# Estimates from a network trained on simulations for real and hypothetical materials (not calculations)

Within ML-r2SCANh, Li₂SiC₃N₆ (No. 167) is found to have a static permittivity of 10.2.